Estimated by a model fitted to DFT

CdTe (cadmium(II) telluride), interstitial antimony (Sb_{i}) diffusion, +5 charge state
functional: ML-HSE06
migration barrier: 1.66 eV

AlAs (aluminium arsenide), interstitial calcium (Ca_{i}) diffusion, +2 charge state
functional: ML-predicted r²SCAN
migration barrier: 1.47 eV

monoclinic Ga2O3 (gallium sesquioxide) (space group #12), interstitial gold (Au_{i}) diffusion, β-phase, +3 charge state
functional: ML-predicted HSE06
migration barrier: 1.07 eV

GaAs (gallium monoarsenide), migration of the Fe_{Ga}–V_{Ga} pair, -3 charge state
functional: ML-HSE06
migration barrier: 1.97 eV

trigonal La2O3 (lanthanum sesquioxide) (space group #164), interstitial zirconium (Zr_{i}) diffusion, hexagonal, +2 charge state
functional: ML-HSE06
migration barrier: 1.83 eV

tetragonal TiO2 (titanium(IV) oxide) (space group #136), interstitial ruthenium (Ru_{i}) diffusion, rutile, neutral
functional: ML-estimated HSE06
migration barrier: 1.26 eV

YF3 (space group Pnma), Cr migration by the interstitial mechanism, orthorhombic, charge +3
functional: ML-HSE06
migration barrier: 1.81 eV

hexagonal SiC (carborundum) (space group #186), interstitial chlorine (Cl_{i}) diffusion, 4H, +3 charge state
functional: ML-estimated r²SCAN
migration barrier: 2.11 eV

trigonal GeO2 (germanium(IV) oxide) (space group #152), interstitial carbon (C_{i}) diffusion, α-quartz, -2 charge state
functional: estimated r²SCAN
migration barrier: 1.97 eV

ZnTe (space group F-43m), Zr migration by the vacancy mechanism, zinc-blende, on Zn's site, paired with a vacancy of Zn, charge -2
functional: estimated HSE06
migration barrier: 1.55 eV

TaC (space group Fm-3m), Ni migration by the vacancy mechanism, rock-salt, on Ta's site, paired with a vacancy of Ta
functional: ML-r²SCAN
migration barrier: 4 eV

ZnSe (zinc monoselenide), interstitial indium (In_{i}) diffusion, +1 charge state
functional: ML-estimated r²SCAN
migration barrier: 0.96 eV

Nb (space group Im-3m), Pt migration by the vacancy mechanism, bcc, on Nb's site, paired with a vacancy of Nb
functional: ML-predicted r²SCAN
migration barrier: 1.38 eV

C (space group Fd-3m), Ag migration by the interstitial mechanism, diamond-cubic, charge 0
functional: ML-estimated HSE06
migration barrier: 1.91 eV

Ge (germanium), migration of the Cr_{Ge}–V_{Ge} pair, -1 charge state
functional: ML-predicted r²SCAN
migration barrier: 0.97 eV

orthorhombic Si2N2O (disilicon dinitride oxide) (space group #36), interstitial lutetium (Lu_{i}) diffusion, orthorhombic, +3 charge state
functional: ML-r²SCAN
migration barrier: 1.41 eV